Estimated by a model fitted to DFT

[ML-estimated r2SCAN+rVV10] MgPd (100) (Pm-3m) on HfN (100) (Fm-3m): separation work = 3.3 J/m2
[ML-estimated r2SCAN+rVV10] Mg (0001)–Li2CO3 (001) (zabuyelite structure) interface (remark: this method failed a lab check: a work of adhesion's change between two substrates): ideal work of separation (W_sep) = 0.3 J/m2
[ML-estimated r2SCAN+rVV10] I4/mmm VNi3(112) on P63/mmc Cd(10-10): separation work = 2.77 J/m2
[ML-estimated r2SCAN+rVV10] Cr3C2 (100) (Pnma) on PbTiO3 (110) (Pm-3m) (remark: this method failed a lab check: work of separation): separation work = 2.69 J/m2
[ML-estimated r2SCAN+rVV10] Mn2Au (001) (I4/mmm) on HoHg (100) (Pm-3m): separation work = 2.75 J/m2
[ML-estimated r2SCAN+rVV10] YGe (010) (Cmcm) on SiO2 (10-10) (P3_221) (remark: this method failed a lab check: work of separation): separation work = 2.74 J/m2
[ML-estimated r2SCAN+rVV10] Cu2ZnGeS4 (001) (I-42m) on La3TaO7 (100) (Cmcm): separation work = 1.18 J/m2
[ML-estimated r2SCAN+rVV10] I4/m Zr5Te4(100) on P-4m2 Si3Ge(112) [diamond structure (110)] (remark: this method failed a lab check: work of separation): separation work = 1.44 J/m2
[ML-estimated r2SCAN+rVV10] NbN (10-10) (P-6m2) on Ba2CaWO6 (110) (I4/m) (remark: this method failed a lab check: work of separation): separation work = 1.78 J/m2
[ML-estimated r2SCAN+rVV10] Co (10-10) (P6_3/mmc) on TaS2 (0001) (P6_3/mmc): separation work = 1.69 J/m2
[ML-estimated r2SCAN+rVV10] TaN (11-20) (P-6m2) on BeTe (111)A (F-43m) (remark: this method failed a lab check: work of separation): separation work = 1.79 J/m2
[ML-estimated r2SCAN+rVV10] Sn (100) (I4_1/amd) on Ni3Se2 (01-12) (R32): separation work = 0.72 J/m2
[ML-estimated r2SCAN+rVV10] ScAs (100) (Fm-3m) on Sb2S3 (101) (Pnma) (remark: this method failed a lab check: work of separation): separation work = 0.96 J/m2
[ML-estimated r2SCAN+rVV10] AuSn4 (010) (Ccce) on PtSe2 (0001) (P-3m1): separation work = 0.48 J/m2
[ML-estimated r2SCAN+rVV10] Mo5Si3 (110) (I4/mcm) on PtSn (10-10) (P6_3/mmc): separation work = 2.51 J/m2
[ML-estimated r2SCAN+rVV10] Zr3Te (101) (I-4) on LiF (100) (Fm-3m) (remark: this method failed a lab check: work of separation): separation work = 0.43 J/m2